Surrogate-model predictions

- tetragonal PdHg(111)/tetragonal Zr<sub>5</sub>Te<sub>4</sub>(110) interface: ML-r²SCAN+rVV10 work of separation W<sub>sep</sub> 1.67 J/m^2